According to ML-r²SCAN+rVV10, a film of Na(100) [Im-3m] on SrNiF6(11-20) [R-3m] (remark: this method failed a lab check) has a work of separation of 3.74 J/m².